Zn3InSn3Rh4 (space group Cm)
functional: ML-r2SCAN meta-GGA
shear elastic modulus: 44.1 GPa